# ML estimates for materials that may not exist

compound & symmetry & system & theory & remark & result \\
\hline
amorphous As39Ge22S28Te11 & - & - & an ML model of a learned potential & - & ρ$_{mass}$ 4.07 g/cm3 \\
orthorhombic InYBaO$_{4}$ & Pca2$_{1}$, orthorhombic & - & ML-r²SCAN & - & G 51 GPa \\
tetragonal RbSbClF$_{3}$ & I4/m, tetragonal & interstitial Cl & ML-HSE06 & further charges may be stable & E(0/+1) - E$_{VBM}$ 1.71 eV \\
cubic PdCu$_{3}$(111)/monoclinic HfO$_{2}$(10$\bar{1}$) stack & - & - & ML-r2SCAN+rVV10 with HSE06 band edges & this method failed a lab check & n-SBH 2.47 eV \\
amorphous Al55Y34Ge11 oxide & - & - & ML-r2SCAN+rVV10 & a learned potential made the glass & energy of formation from the elements -3.27 eV/atom \\
cubic Ni$_{5}$Mg$_{3}$Sr$_{2}$ & Pm$\bar{3}$m, cubic & - & ML-r2SCAN+rVV10 & - & formation energy 0.08 eV/atom \\
monoclinic Ag$_{2}$SiS$_{3}$(001) with a cubic Fe(111) overlayer & - & - & ML-r2SCAN+rVV10 & this method failed a lab check & interfacial work of separation 1.90 J m-2 \\
monoclinic Zr$_{4}$HfC$_{4}$ & Cm, monoclinic & - & ML-r²SCAN & - & formation energy -0.96 eV/atom \\
monoclinic Li$_{3}$TaO$_{4}$(001) with a hexagonal Nb$_{2}$AlC(0001) overlayer & - & - & ML-r2SCAN+rVV10 & this method failed a lab check & interfacial work of separation 1.87 J m-2 \\
Be3Ga3Te3PO3 & Pmn21 & - & ML-r²SCAN & - & static k value 10.5 \\
tetragonal Mg$_{12}$AsTe$_{10}$I & P$\bar{4}$m2, tetragonal & - & ML-r2SCAN+rVV10 & - & incompressibility 37.2 GPa \\
amorphous Si88Mg12 oxide & - & - & ML-r²SCAN & a learned potential made the glass & estimated E$_{gap}$ (incl. tail states) 4.74 eV \\
orthorhombic Cr$_{2}$HfC$_{2}$ & Immm, orthorhombic & (001) face & ML-PBEsol & - & workfunction 3.05 eV \\
tetragonal InCa$_{5}$Ge$_{2}$ & I4/mcm, tetragonal & - & ML-r²SCAN & - & incompressibility 37.4 GPa \\
hexagonal AlN(0001)B/cubic CeO$_{2}$(111) heterojunction & - & - & ML-r2SCAN+rVV10 with HSE06 band edges & - & ΔE$_{v}$ (AlN relative to CeO$_{2}$) 0.78 eV \\
orthorhombic TiMgO$_{3}$ & Pnma, orthorhombic & (001) face, from the bulk band edges & ML-HSE06 & - & ionisation energy 7.52 eV \\
monolayer HfS2 on VN(100) & - & - & ML-r2SCAN+rVV10 with HSE06 band edges & this method failed a lab check & n-SBH 0.26 eV \\
LaIn$_{0.75}$Ga$_{0.25}$O$_{3}$/Pb$_{0.5}$Ba$_{0.5}$HfO$_{3}$ interface, coherently strained to (001)-oriented SrZrO$_{3}$ & - & - & an ML model of a dielectric-dependent hybrid+SOC & this method failed a lab check & ΔE$_{v}$ (LaGa$_{0.25}$In$_{0.75}$O$_{3}$ relative to Ba$_{0.5}$Pb$_{0.5}$HfO$_{3}$) -0.28 eV \\
amorphous Si50Al26Y24 oxynitride with 33% N & - & - & ML-r2SCAN+rVV10 & a learned potential made the glass & mass density ρ$_{m}$ 3.52 g/cm3 \\
Ga$_{0.5}$In$_{0.5}$P/In$_{0.0625}$Al$_{0.5625}$Ga$_{0.375}$As$_{0.3125}$P$_{0.6875}$ interface, coherently strained to (001)-oriented GaAs & - & - & ML-HSE06+SOC & this method failed a lab check & ΔE$_{c}$ (In$_{0.0625}$Al$_{0.5625}$Ga$_{0.375}$As$_{0.3125}$P$_{0.6875}$ relative to In$_{0.5}$Ga$_{0.5}$P) -0.12 eV \\
Bi2TeSeCl2 & P3m1 & - & ML-HSE06 & - & estimated band gap 1.58 eV \\
tetragonal Pd$_{6}$InV$_{10}$Ti$_{7}$ & I4/mmm, tetragonal & - & ML-r²SCAN & - & formation energy -0.31 eV/atom \\
PbSn$_{0.75}$Zr$_{0.25}$O$_{3}$/Bi$_{0.5}$La$_{0.5}$LuO$_{3}$ interface, coherently strained to (001)-oriented KTa$_{0.25}$Nb$_{0.75}$O$_{3}$ & - & - & an ML model of a dielectric-dependent hybrid+SOC & this method failed a lab check & ΔE$_{c}$ (La$_{0.5}$Bi$_{0.5}$LuO$_{3}$ relative to PbZr$_{0.25}$Sn$_{0.75}$O$_{3}$) 1.20 eV \\
amorphous Nb$_{0.8}$Ta$_{0.2}$O$_{2.5}$–4H-SiC interface & - & - & ML-r2SCAN with hybrid band edges & a learned potential made the glass; this method failed a lab check & ΔE$_{c}$ (Nb$_{0.8}$Ta$_{0.2}$O$_{2.5}$ relative to 4H-SiC) -0.13 eV \\